Calculated results with some random noise added

According to approximate HSE06, the tungsten-carbon pair (W_Hf–C_O) in monoclinic HfO2 [P2_1/c] (remark: C_O–W_Hf can rearrange into a lower defect) has a binding energy Eb (C_O^+ + W_Hf^+ ⇌ (C_O-W_Hf)^2+, positive = bound) of 1.79 eV.
At the approximate HSE06 level, N on O's site next to N on O's site in HfZrO4 [Pc] (an ordered alloy) (remark: N_O–N_O(+4) may not be converged) shows a binding energy Eb (N_O^2+ + N_O^2+ ⇌ (N_O-N_O)^4+, positive = bound) of 2.84 eV.